Neural-network predictions for materials that may not exist (not simulated directly)

We ran ML-r2SCAN on a single cesium impurity atom in bcc Mo and found that its solution energy E<sub>sol</sub> (elemental solute reference) is 6.64 eV.